FeNi4Zn2In in P4/mmm
functional: ML-r2SCAN
reflectance at a wavelength of 633 nm: 59.7 %

Li8Nb5Bi10 in P21/c
functional: ML-r2SCAN
reflectance at a wavelength of 633 nm: 46.9 %

Li4Zn5Cd5 in P-1
functional: ML-r2SCAN
reflectance at a wavelength of 633 nm: 69.0 %

Ti4Pd3 in R-3m
functional: ML-r2SCAN
reflectance at a wavelength of 633 nm: 58.2 %